Task: estimate the ML-r²SCAN with HSE06's shift result for amorphous (TiO₂)₀.₄₈(SiO₂)₀.₄₄(HfO₂)₀.₀₈ (remark: a learned potential made the glass; this method failed a lab check).
Answer: predicted Tauc gap 4.43 eV

Task: estimate the ML-r²SCAN with HSE06's shift result for amorphous Ge₂₈Sb₄₆S₂₆ (remark: a learned potential made the glass; this method failed a lab check).
Answer: predicted Tauc gap 0.28 eV

Task: estimate the ML-r²SCAN with HSE06's shift result for amorphous Al₃₂Si₃₄Se₃₄ (remark: a learned potential made the glass; this method failed a lab check).
Answer: predicted Tauc gap 1.88 eV

Q: What does ML-r²SCAN with HSE06's shift give for amorphous Y₁₀Ge₁₁Te₆₈Se₁₁ (remark: a learned potential made the glass; this method failed a lab check)?
A: The predicted Tauc gap is 0.73 eV.

Task: estimate the ML-r²SCAN with HSE06's shift result for amorphous (ZnO)₀.₇₇₈(Lu₂O₃)₀.₀₈₁(SrO)₀.₁₄₁ (remark: a learned potential made the glass; this method failed a lab check).
Answer: predicted Tauc gap 2.73 eV

Task: estimate the ML-r²SCAN with HSE06's shift result for amorphous Zn77B23 oxynitride with 7% N (remark: a learned potential made the glass; this method failed a lab check).
Answer: predicted Tauc gap 2.86 eV

Q: What does ML-r²SCAN with HSE06's shift give for amorphous Si48Ge19Te33 (remark: a learned potential made the glass; this method failed a lab check)?
A: The predicted Tauc gap is 0.79 eV.

Task: estimate the ML-r²SCAN with HSE06's shift result for amorphous (Ta₂O₅)₀.₄₇₁(TiO₂)₀.₂₆₅(HfO₂)₀.₂₆₅ (remark: a learned potential made the glass; this method failed a lab check).
Answer: predicted Tauc gap 4.45 eV

Q: What does ML-r²SCAN with HSE06's shift give for amorphous Zn₈Te₂₉Se₆₃ (remark: a learned potential made the glass; this method failed a lab check)?
A: The predicted Tauc gap is 0.96 eV.

Task: estimate the ML-r²SCAN with HSE06's shift result for amorphous (HfO₂)₀.₇₃₆(Al₂O₃)₀.₀₉₉(MgO)₀.₁₆₅ (remark: a learned potential made the glass; this method failed a lab check).
Answer: predicted Tauc gap 5.61 eV

Task: estimate the ML-r²SCAN with HSE06's shift result for amorphous In49Al33Ga11Zn7 oxide (remark: a learned potential made the glass; this method failed a lab check).
Answer: predicted Tauc gap 2.80 eV

Q: What does ML-r²SCAN with HSE06's shift give for amorphous In₁₅Ge₁₅As₄Se₆₆ (remark: a learned potential made the glass; this method failed a lab check)?
A: The predicted Tauc gap is 1.57 eV.